This document contains no calculations or measurements, only machine-learned estimates of what each named method would give. Some random noise has been added.

Density functional theory with surrogate r2SCAN puts the relaxed film-substrate work of separation for In(101) bonded to rock salt-type VC(001) with 2.3e14 atoms/cm² of C in between (remark: not checked against measurements) at 0.5 J/m2.
Our surrogate r2SCAN estimate of the best-site segregation energy (interface minus semiconductor interior) for the Li interstitial placed at the amorphous Al0.5Ca0.5O0.91N0.23-on-Si3Ge(001) interface (remark: an idealized interface; a learned potential made the glass) is -1.33 eV.
Applied to the Au_Ge substitutional defect and As on the Ge sublattice in adjacent positions in the Ge lattice, surrogate HSE06 gives the pair binding energy (neutral charge states, negative if unbound) as 1.04 eV.
Our surrogate HSE06 estimate of the pair binding strength (energy by which the neutral pair lies below its separate neutral constituents) for the first-neighbour pair formed by Sc on a host lattice site and an interstitial Cr atom in silicon is 2.1 eV.
For a system consisting of substitutional P on the Al site and the Co-on-Al substitution side by side in AlAs (F-43m), the surrogate HSE06 pair dissociation energy (energy needed to split the neutral pair into isolated neutral defects) is 1.22 eV.
Applied to SrO-ended SrTiO3(001) (cubic perovskite structure) covered first with N at 8.2 atoms per nm² and then with Mo(110) (remark: not checked against measurements), surrogate r2SCAN gives the work of separation as 1.0 J/m².
The surrogate r2SCAN interface segregation energy (referenced to the dopant inside the semiconductor, negative if the best interface site attracts it) for the C interstitial at the boundary between Si(111) and a film of W (bcc) (remark: an idealized interface) is -2.3 eV.
Here the segregation energy (dopant energy at the best interface site minus that inside the semiconductor) for the VCoSi (relaxed from COD 8102916)/Si(111) heterointerface hosting a single Pt interstitial (remark: an idealized interface) is given by surrogate r2SCAN as -2.4 eV.
The predicted neutral complex binding energy for the Cr-on-Si substitution and one Sn atom in place of a host Ge atom in adjacent positions in the SiGe, ordered as zinc blende (the real alloy is random) lattice, using surrogate HSE06, is 0.1 eV.
We consider the interface between Pb(111) and baddeleyite-type ZrO2(-111) containing Ti at 1.42 monolayer coverage (remark: this method failed a lab check: a work of adhesion's change between two substrates), for which the surrogate r2SCAN+rVV10 relaxed film-substrate work of separation is 2.3 J/m2.
With exchange and correlation described by surrogate r2SCAN, the interface segregation energy for the Be_Si substitutional defect located at the SiGe(001)/IrSi boundary (remark: an idealized interface) is -1.12 eV.
The stepwise interstitial binding energy that surrogate HSE06 assigns to an extra Cu atom between lattice sites attached to a single In4V defect in germanium (remark: all defects neutral) is 1.5 eV.
We report the surrogate r2SCAN dopant segregation energy (best interface site relative to the semiconductor interior, negative if the interface is preferred) for Te at a site normally held by Si located at the Si(111)/Hf5Ge3 boundary (remark: an idealized interface) as -1.8 eV.
For CuAu(101)/tugarinovite-type MoO2(-101) with 0.56 ML of Al between film and substrate (remark: this method has passed no lab check, and failed one on pairs that react), we find the surrogate r2SCAN+rVV10 separation energy per unit area (after relaxation, impurity kept on the side that minimizes the energy) to be about 2.35 J/m2.
